Estimates, from a fitted model

For each compound: ML-estimated heat of formation [eV atom⁻¹]; ML-estimated mean atomic volume [Å³]; ML-estimated Debye temperature θ_D [K]
Co2ZrSi | -0.67, 13.18, 448
SnBe2 | 0.09, 15.27, 484
KAl7 | -0.04, 21.2, 404
Pt3Al10Ca4O25 | -2.87, 10.74, 554
CdAlSiO4F | -2.92, 10.96, 538
TeI2 | -0.09, 40.2, 113
Mn9Cl | -0.24, 13.70, 394
tetragonal AuW8 (I4/mmm, No. 139) | 0.12, 15.98, 325